amorphous HfO$_{2}$ covered by crystalline Bi$_{3}$MoC$_{4}$ by ML-DFT (r2SCAN) (remark: a learned potential made the glass; this method failed a lab check) => effective work function (EWF) 4.18 eV
amorphous Al$_{2}$O$_{3}$ covered by crystalline Y$_{3}$MoC$_{4}$ by ML-DFT (r2SCAN) (remark: a learned potential made the glass; this method failed a lab check) => effective work function (EWF) 3.46 eV
amorphous Al$_{2}$O$_{3}$ covered by Hf$_{3}$Sb by ML-DFT (r2SCAN) (remark: a learned potential made the glass; this method failed a lab check) => effective work function (EWF) 3.73 eV
amorphous HfO$_{2}$ covered by crystalline Mn$_{3}$TiN$_{4}$ by ML-DFT (r2SCAN) (remark: a learned potential made the glass; this method failed a lab check) => effective work function (EWF) 4.11 eV
amorphous Al$_{2}$O$_{3}$ covered by crystalline W$_{3}$Rh by ML-DFT (r2SCAN) (remark: a learned potential made the glass; this method failed a lab check) => effective work function (EWF) 4.53 eV
AlBe on amorphous HfSiO4 by ML-DFT (r2SCAN) (remark: a learned potential made the glass; this method failed a lab check) => effective work function (EWF) 3.88 eV
LiMg on amorphous HfO2 by ML-DFT (r2SCAN) (remark: a learned potential made the glass; this method failed a lab check) => effective work function (EWF) 3.22 eV
largely disordered Pb3Ti on amorphous Al2O3 by ML-DFT (r2SCAN) (remark: a learned potential made the glass; this method failed a lab check) => effective work function (EWF) 3.91 eV
amorphous Al$_{2}$O$_{3}$ covered by largely disordered La$_{3}$Mo by ML-DFT (r2SCAN) (remark: a learned potential made the glass; this method failed a lab check) => effective work function (EWF) 3.23 eV
amorphous ZrO$_{2}$ covered by ReMn by ML-DFT (r2SCAN) (remark: a learned potential made the glass; this method failed a lab check) => effective work function (EWF) 4.21 eV
amorphous SiO$_{2}$ covered by Os$_{3}$Nb by ML-DFT (r2SCAN) (remark: a learned potential made the glass; this method failed a lab check) => effective work function (EWF) 4.27 eV
SbMo on amorphous ZrO2 with 4.5 O/nm² between them by ML-DFT (r2SCAN) (remark: a learned potential made the glass; this method failed a lab check) => effective work function (EWF) 4.65 eV
largely disordered Cr3Ca on amorphous ZrO2 with 7 O/nm² between them by ML-DFT (r2SCAN) (remark: a learned potential made the glass; this method failed a lab check) => effective work function (EWF) 3.56 eV
amorphous SiO$_{2}$ covered by Re$_{3}$Zr by ML-DFT (r2SCAN) (remark: a learned potential made the glass; this method failed a lab check) => effective work function (EWF) 3.85 eV
amorphous HfO$_{2}$ covered by Sb$_{3}$Pd, interfacial oxygen 7 nm⁻² by ML-DFT (r2SCAN) (remark: a learned potential made the glass; this method failed a lab check) => effective work function (EWF) 5.32 eV
V3Ir on amorphous Al2O3 by ML-DFT (r2SCAN) (remark: a learned potential made the glass; this method failed a lab check) => effective work function (EWF) 4.11 eV